Surrogate-model predictions for materials that may not exist (not calculations).

With ML-r2SCAN+rVV10, we obtain for a Nb₅Te₄(110)/WS₂(0001) junction (remark: this method failed a lab check) a work of separation of 0.32 J/m².